# A fitted model's guesses for materials that may not exist

Fe8CuC4 (space group #12) was studied in ML-r2SCAN, where its min. plasma freq. equals 1.99 eV.

Within ML-r²SCAN+SOC, BaCu2Br3 (space group Cmcm) is found to have a r2SCAN band gap with spin-orbit coupling of 1.37 eV.